# A fitted model's guesses for real and hypothetical materials (not simulated directly)

With ML-DFT (r2SCAN), we obtain for Y2Ga6Se3S9 (Pnma, #62) an E_f of -1.2 eV/atom.
Calculations on the (10-14) surface of Bi4TeSe2 (R-3m) with ML-DFT (r2SCAN) yield a work function Φ of 4.2 eV.